According to ML-r²SCAN+U+rVV10, CsHgVCl6 (C2) has a hole effective mass of 16 m_e.
According to ML-r²SCAN+rVV10, SrAl2Se2O2 (Cccm) has a hole effective mass of 1.0 m_e.
According to ML-HSE06, Ga₂TlAsCl₆ (P6₃, No. 173) has an estimated band-gap energy of 4.0 eV.
At the ML-r²SCAN with HSE06's shift level, amorphous Y-Lu-Hf-O (cation ratio Y:Lu:Hf = 47:32:21) (remark: a learned potential made the glass; this method failed a lab check) shows an estimated optical gap E_opt from Tauc extrapolation of 5.3 eV.
According to ML-r2SCAN, amorphous tantalum-selenium-sulfur (39 at.% Ta, 13 at.% Se and 48 at.% S) (remark: a learned potential made the glass) has an ε(0) of 17.
According to ML-r²SCAN+rVV10, the (110) facet of AgMg₂AlO₄ (I4̄2m, No. 121) has a γ_surf of 1.6 J m-2.
According to ML-r2SCAN, the (11-20) surface of NaLu2Mg2AsS4 (P63) has a γ_surf of 0.8 J m-2.
According to ML-r²SCAN with HSE06 band edges, ScGa on top of Si(001) (remark: this method failed a lab check) has an electron barrier height of 0.1 eV.